ML estimates for possibly hypothetical materials (not calculations).

a-Al2O3 gate dielectric on Si by ML-r²SCAN with hybrid band edges, after melting in r²SCAN (remark: this method failed a lab check) -> conduction band discontinuity (Al2O3 relative to Si) 1.56 eV
6H-SiC(000-1) covered by PtBi2 by ML-r2SCAN meta-GGA -> energy per unit interface area 1.20 J m-2
In0.3125Ga0.6875As0.75Sb0.25/In0.875Al0.125As0.3125P0.6875 interface on a (001) MgS substrate by ML-HSE06+SOC (remark: this method failed a lab check) -> CBO (In0.875Al0.125As0.3125P0.6875 − In0.3125Ga0.6875As0.75Sb0.25) 0.09 eV
Y3Tm3In5Ga5O24 (Imm2) by ML-GGA-PBEsol (remark: 4f levels left out) -> estimated band gap 2.14 eV
GaVMoO7 (Cmm2) by ML-PBEsol+U, on the structure from r²SCAN+U -> optical dielectric constant 5.81
a-HfO2/crystalline Ru3Ti interface, with 7 interfacial O atoms per nm² by ML-r2SCAN meta-GGA (remark: a learned potential made the glass; this method failed a lab check) -> metal gate effective work function 4.80 eV
stack of two BaSnF4 monolayers by ML-r²SCAN+rVV10 (remark: this method failed a lab check) -> work of adhesion (Wad) 0.322 J m-2
stack of two Nb2MnS6 monolayers by ML-r²SCAN+rVV10 (remark: this method failed a lab check) -> work of adhesion (Wad) 0.343 J m-2
NaCu2F5 (Cmcm) by ML-HSE06 hybrid DFT -> estimated band gap 4.43 eV
Sr2Ga10Pd5Rh (P-6m2), neutral missing Pd atom, Pd-rich by ML-r2SCAN meta-GGA -> formation energy 1.55 eV
Pr3Pd4Ge4 (Immm), (121) surface by ML-RPBE -> energy of hydrogen adsorption with the revised Perdew–Burke–Ernzerhof (RPBE) functional -0.18 eV
CoAl(110) on InTaO4(010) by ML-r²SCAN+rVV10 (remark: this method failed a lab check) -> separation work 1.68 J m-2
CrPO3 (Pnma) by ML-r²SCAN+rVV10 -> CBM effective mass 2.37 m₀
In0.5625Ga0.4375As0.875P0.125/GaAs0.5Sb0.5 on InP(001) by ML-HSE06+SOC (remark: this method failed a lab check) -> CBO (GaAs0.5Sb0.5 − In0.5625Ga0.4375As0.875P0.125) 0.43 eV
Na26OTe20 (Pm) by ML-r2SCAN meta-GGA -> formation energy from the elements -0.97 eV/atom
V2HfTa on AlGaN2(0001) by ML-r2SCAN meta-GGA -> energy per unit interface area -0.83 J m-2
amorphous Ta-Co-Al (45 at.% Co and 7 at.% Al, balance Ta) by ML-r2SCAN meta-GGA (remark: a learned potential made the glass) -> gravimetric density 13.35 g/cm^3
Th2SiTe2 (P-3m1), Si vacancy by ML-HSE06 hybrid DFT (remark: further charges may be stable) -> acceptor ionization energy (0/-1) 0.66 eV
amorphous Ge-Te-As-Sb (24 at.% Te, 18 at.% As and 11 at.% Sb, balance Ge) by ML-r²SCAN+rVV10 (remark: a learned potential made the glass) -> gravimetric density 5.44 g/cm^3
Ra2V3Cu5O17 (Fd-3m) by ML-r2SCAN meta-GGA -> formation energy from the elements -1.72 eV/atom
MgAl24Cd3Si4As32(201) slab (P-42_1m) by ML-r²SCAN+rVV10 -> surface formation energy 1.00 J m-2
Sr2Pd7Al(115) slab (P4/mmm) by ML-r2SCAN meta-GGA -> work function 3.70 eV
monolayer GeS on TiN(100) by ML-r²SCAN+rVV10 with HSE06 band edges (remark: this method failed a lab check) -> Schottky barrier to the conduction band 0.29 eV
Y3HfCo8 (R3m) by ML-r2SCAN meta-GGA -> unscreened plasma frequency 2.76 eV
Be impurity in Al at T = 450 K by ML-r2SCAN meta-GGA -> intergranular segregation free energy -0.38 eV
Tc3Co4Sn(114) slab (I4/mmm) by ML-r2SCAN meta-GGA -> work function 4.74 eV
amorphous Zr-Cu (34 at.% Cu, balance Zr) by ML-r2SCAN meta-GGA (remark: a learned potential made the glass; the modulus is about 15% above a fully relaxed glass's) -> elastic modulus 71 GPa
C14H15N3O4 (P-1), neutral missing N atom, N-rich by ML-r2SCAN meta-GGA -> formation energy 0.98 eV
apatite-type NaSr3Y(PO4)3F (P-3) by ML-r2SCAN meta-GGA -> CBM effective mass 0.53 m₀
Hf5In6Bi2Pt5(101) slab (Cmcm) by ML-r2SCAN meta-GGA -> surface formation energy 1.11 J m-2
SrZrAsPSe8 (Fdd2) by ML-r2SCAN meta-GGA -> formation energy from the elements -0.87 eV/atom
La6Sb (R-3m), (La_Sb + Sb_La) defect complex, charge: 0 by ML-r2SCAN meta-GGA -> swap energy ΔE_swap for two nearby atoms 1.31 eV